ML-r2SCAN+rVV10 with HSE06 band edges gives Mn on Tl's site in TlSb2S4Cl [C2/m] (remark: further charges may be stable) a transition level above valence band (+1/0) of 1.01 eV. ML-r2SCAN meta-GGA gives Sr4CdSi2N6 [Fddd] a static dielectric constant of 19.1. ML-r2SCAN with HSE06 band edges gives TaNi2Ga/In2AsP(110) (remark: this method failed a lab check) an electron barrier of -0.15 eV. ML-r2SCAN meta-GGA gives (Na,Pm)Ox-inserted amorphous SiO2/HfO2 (inserted cations: 50% Na, 50% Pm) (remark: a learned potential made the glass; this method failed a lab check; the HfO2 is largely crystalline) a threshold shift of -1.136 V. ML-r2SCAN meta-GGA predicts that Na2SrCl4 [Pbam] has an estimated band gap of 5.72 eV. ML-r2SCAN meta-GGA predicts that Nb4HgBi2 [R3m] has a bulk modulus of 84 GPa. ML-r2SCAN+rVV10 with HSE06 band edges predicts that the NbSe3(001)/ZnWO4(010) contact (remark: this method failed a lab check) has an electron barrier of 1.41 eV. ML-r2SCAN meta-GGA gives a neutral Cu monovacancy (V_Cu) in Cu3BeS4 [I-42m] (Cu-rich) a formation energy of 1.95 eV. ML-r2SCAN meta-GGA gives Zr6Zn14RhAu15 [P4/mmm] a resistivity at 300 K of 37.4 μΩ cm. ML-r2SCAN meta-GGA gives RbCdGaF6 [Imma] a mean electron effective mass of 0.54 electron masses. ML-r2SCAN meta-GGA gives crystalline Mo3TiP4 on amorphous SiO2 (remark: a learned potential made the glass; this method failed a lab check) an effective work function of 4.32 eV. ML-r2SCAN+rVV10 with HSE06 band edges predicts that the PdHg(110)/BaSrTi2O6(110) [perovskite (100)] contact (remark: this method failed a lab check) has an electron barrier of 0.27 eV. ML-r2SCAN+rVV10 predicts that the Cr(110)/Ga2O3(01−12) (corundum structure) interface (remark: this method failed a lab check) has a work of separation of 2.54 J/m². ML-r2SCAN meta-GGA gives a film of Hf3Lu on amorphous HfSiO4 (remark: a learned potential made the glass) a unrelaxed work of separation of 3.01 J/m². ML-r2SCAN with HSE06 band edges gives La on the Ca site (La_Ca) in SrCaSi [Pnma] (in the growth that favours it most) (remark: further charges may be stable) a formation energy with Fermi level in mid gap of -0.10 eV. ML-r2SCAN+rVV10 gives amorphous Ge51Se49 (remark: a learned potential made the glass) a density of 4.78 g/cm³. ML-r2SCAN meta-GGA predicts that Sr at infinite dilution in lanthanum [P63/mmc] has a heat of solution from its element of 0.42 eV. ML-HSE06 + spin-orbit coupling gives InAs0.3125P0.6875/ZnS0.8125Te0.1875 on GaAs(001) (remark: this method failed a lab check) a hole barrier from the first layer into the second of 0.69 eV. ML-HSE06 hybrid DFT predicts that a-Mg0.45La0.31Si0.24OxNy (N/(N+O) = 0.26) (remark: a learned potential made the glass) has an estimated gap with tail states of 3.70 eV. ML-r2SCAN+rVV10 gives the (001) surface of NaLiGeTe2 [Pnma] a surface energy of 0.30 J/m². ML-DD-RSH-CAM predicts that Br on the Se site (Br_Se) in GeIrSe [P21] (remark: further charges may be stable) has a transition level above valence band (0/-1) of 0.85 eV. ML-r2SCAN+rVV10 gives a-Si0.67Mg0.24B0.09OxNy (N/(N+O) = 0.52) (remark: a learned potential made the glass) a density of 2.77 g/cm³. ML-DD-RSH-CAM predicts that an O monovacancy (V_O) in cadmium ferrite [Pnma] (remark: further charges may be stable) has a transition level above valence band (+1/0) of 2.79 eV. ML-HSE06 hybrid DFT predicts that a-Al0.56Y0.23Si0.21O1.605 (remark: a learned potential made the glass) has an estimated gap with tail states of 5.48 eV. ML-GGA-PBEsol gives Nb4VS8 [P63/mmc] a resistivity at 300 K of 108 μΩ cm. ML-r2SCAN+rVV10 gives a-Si0.72B0.14Al0.09Na0.05O1.81 (remark: a learned potential made the glass) a density of 2.20 g/cm³. ML-HSE06 hybrid DFT gives the KNdSe2(21-31) surface [R-3m] (from the bulk band edges) (remark: 4f levels left out) an ionization potential of 5.09 eV. ML-DD-RSH-CAM predicts that Mo on the vanadium site (Mo_V) in CrVO4-type indium vanadate (remark: further charges may be stable) has a transition level above valence band (+1/0) of 4.76 eV. ML-r2SCAN+rVV10 with HSE06 band edges gives Sb(0001)/1L-WSSe (Se side down) (remark: this method failed a lab check) an electron barrier of 0.78 eV. ML-r2SCAN meta-GGA predicts that a neutral Ir monovacancy (V_Ir) in ThIr3 [Pm-3m] (Ir-rich) has a formation energy of 1.19 eV. ML-r2SCAN+rVV10 predicts that the FeBr2 bilayer (remark: this method failed a lab check) has a work of separation of 0.214 J/m². ML-r2SCAN+rVV10 gives the LaHBr2 bilayer (remark: this method failed a lab check) a work of separation of 0.212 J/m².